These calculated values have been blurred a little, so none is exact

approximate HSE06 run on hexagonal BN, substitutional O on the N sublattice beside a Mg_B substitution finished: stabilization energy of the pair in Mg_B(0) + O_N(+1) → Mg_B–O_N(+1) = 1.98 eV
approximate HSE06 run on 4H-SiC, substitutional Mg on the Si sublattice next to a F_i interstitial finished: fixed-charge binding energy (q = -1) = 2.37 eV